Machine-learning estimates, not calculations

When a film of Ni (110) on orthorhombic SrZrO3 (001) is calculated with ML-r2SCAN+rVV10 (remark: this method failed a lab check: work of separation), the ideal work of separation (W_sep) is 2 J/m2.